crystal  space group  functional  result
VP5O15  #18  ML-r2SCAN+rVV10  density 2.7 g/cm³
Mg3TeO6  Pm-3  ML-r²SCAN  ionic permittivity 6